Surrogate-model predictions

## KBiS₂(112̄0) grown on Ge(111)
ML-estimated r2SCAN+rVV10 results
interfacial work of separation: 0.9 J/m2